Q: What does ML-HSE06 give for Sr3In2Co2GeIrO12 [P-1]?
A: The estimated band gap is 1.79 eV.

Q: What does ML-HSE06 give for Ba$_{3}$Si$_{4}$H$_{2}$ [#35]?
A: The estimated band gap is 1.00 eV.

Q: What does ML-HSE06 give for FrPdGaS$_{3}$ [#12]?
A: The estimated band gap is 2.56 eV.

Q: What does ML-HSE06 give for SbH$_{3}$TeO$_{4}$F$_{6}$ [#2]?
A: The estimated band gap is 5.71 eV.

Task: estimate the ML-HSE06 result for Y$_{6}$C$_{2}$Se$_{3}$Sb [#12].
Answer: estimated band gap 0.00 eV

Q: What does ML-HSE06 give for HfTi$_{2}$Pd$_{4}$Sb$_{4}$ [#121]?
A: The estimated band gap is 0.97 eV.

Q: What does ML-HSE06 give for ordered Ti$_{4}$Sn$_{0.25}$Ge$_{0.75}$Te$_{2}$Se$_{6}$ [#143]?
A: The estimated band gap is 0.38 eV.

Q: What does ML-HSE06 give for Na$_{3}$Au(S$_{2}$O$_{3}$)$_{2}$·2H$_{2}$O [#14]?
A: The estimated band gap is 4.30 eV.

Task: estimate the ML-HSE06 result for Nd5Ag5BiS7 [R3m] (remark: 4f levels left out).
Answer: estimated band gap 0.00 eV

Task: estimate the ML-HSE06+D3 result for C$_{17}$H$_{14}$O$_{6}$ [#2].
Answer: estimated band gap 3.34 eV

Q: What does ML-HSE06 give for FePS$_{3}$ [#2]?
A: The estimated band gap is 2.34 eV.

Q: What does ML-HSE06 give for Sr$_{12}$Al$_{14}$SiGeO$_{37}$ [#62]?
A: The estimated band gap is 5.33 eV.

Q: What does ML-HSE06 give for Ac3NiWO6S3 [P63/m]?
A: The estimated band gap is 0.57 eV.

Q: What does ML-HSE06 give for LiSr$_{4}$Mg$_{7}$SN$_{7}$ [#156]?
A: The estimated band gap is 2.78 eV.

Q: What does ML-HSE06 give for K4MgNp3O12 [Im-3m]?
A: The estimated band gap is 3.55 eV.

Q: What does ML-HSEsol give for Cs$_{10}$NbAsS$_{8}$Cl$_{4}$ [#44]?
A: The estimated band gap is 3.14 eV.

Task: estimate the ML-HSE06 result for PtGeS$_{4}$ [#143].
Answer: estimated band gap 1.82 eV

Task: estimate the ML-HSE06 result for CsPtUO$_{6}$ [#74].
Answer: estimated band gap 1.09 eV

Task: estimate the ML-HSE06 result for B2 Ba1 O6 Th1 [Pmn21].
Answer: estimated band gap 6.44 eV

Task: estimate the ML-HSE06 result for Al$_{5}$B$_{3}$C$_{6}$ [#8].
Answer: estimated band gap 2.06 eV

Q: What does ML-HSE06 give for CaSr3CdTe5 [P21]?
A: The estimated band gap is 2.37 eV.

Task: estimate the ML-HSE06 result for C$_{2}$H$_{7}$N$_{3}$O [#14].
Answer: estimated band gap 6.14 eV

Task: estimate the ML-evGW0 result for ZnTl$_{2}$O$_{4}$ [#227].
Answer: estimated band gap 1.25 eV

Q: What does ML-HSE06 give for Cs$_{6}$K$_{4}$Eu$_{2}$Mn$_{5}$Pb$_{3}$F$_{30}$ [#3]?
A: The estimated band gap is 2.55 eV.

Q: What does ML-HSE06 give for Sr$_{2}$CdO$_{3}$ [#15]?
A: The estimated band gap is 3.21 eV.

Task: estimate the ML-G0W0 with spin-orbit coupling result for PbPtBr$_{6}$ [#15].
Answer: estimated band gap 2.62 eV

Q: What does ML-HSE06 give for CsTeOF$_{5}$ [#1]?
A: The estimated band gap is 4.96 eV.

Task: estimate the ML-GW (G0W0 from HSE06) result for Li$_{3}$TeAsS$_{2}$O [#5].
Answer: estimated band gap 3.25 eV

Q: What does ML-HSE06 give for Nb$_{7}$Tl$_{10}$BiI$_{20}$Br$_{28}$ [#1]?
A: The estimated band gap is 1.78 eV.

Q: What does ML-HSE06 give for Li$_{4}$RaB$_{2}$N$_{4}$ [#15]?
A: The estimated band gap is 3.94 eV.

Q: What does ML-HSE06 give for Cs$_{2}$ZnHfS$_{4}$ [#12]?
A: The estimated band gap is 2.39 eV.

Q: What does ML-HSE06 give for Ta$_{2}$O$_{5}$ [#63]?
A: The estimated band gap is 4.87 eV.